Q: What does ML-DFT-PBEsol give for the (11-20) facet of Zr27Zn6Ag2H3 (space group P-6m2)?
A: The surface energy γ is 1.84 J m⁻².

Task: estimate the ML-r2SCAN+rVV10 result for a-Ta0.72La0.18Bi0.06In0.04O2.22 (remark: a learned potential made the glass).
Answer: modulus of elasticity 86 GPa

Task: estimate the ML-DFT-r2SCAN result for NbSiNi2 (space group P4/mmm).
Answer: Drude plasma energy ħΩ_p 5.11 eV

Q: What does ML-DFT-r2SCAN give for Cs2CeYSe4 (space group P-3m1)?
A: The r2SCAN electronic dielectric constant is 4.87.

Q: What does ML-DFT-r2SCAN give for the neutral V_{Ca} defect in Ba3CaCd2HgI2O12 (space group P-1) (μ_Ca at the Ca-rich limit)?
A: The defect formation energy is 8.44 eV.

Task: estimate the ML-r2SCAN with HSE06 band edges result for La on Ca's site in Ca3In2Si3O12 (space group Ia-3d) (in the growth that favours it most) (remark: further charges may be stable).
Answer: formation energy with the Fermi level at midgap -0.44 eV

Q: What does ML-DFT-r2SCAN give for Al2MoO5 (space group Pnnm)?
A: The ε(0) is 12.7.

Task: estimate the ML-r2SCAN+rVV10 with HSE06 band edges result for I41/a CaWO4(001) on P-3m1 CaMg2Bi2(01-11), fit 4.
Answer: band offset VBM(CaWO4) − VBM(CaMg2Bi2) -5.52 eV

Q: What does ML-r2SCAN+rVV10 give for a-SrOxNy (N/(N+O) = 0.12) (remark: a learned potential made the glass)?
A: The density is 4.29 g/cc.

Task: estimate the ML-r2SCAN+rVV10 result for cubic Ag(100)/orthorhombic SrV2O6(001) (remark: this method failed a lab check).
Answer: work of separation per unit area 0.63 J m⁻²

Task: estimate the ML-DFT-r2SCAN result for the (21-30) surface of TiBeSi (space group P63/mmc).
Answer: E_ads(N) from r2SCAN -2.39 eV

Q: What does ML-r2SCAN+U give for ScCaRuFeO6 (space group Pc)?
A: The E_form is -2.45 eV atom⁻¹.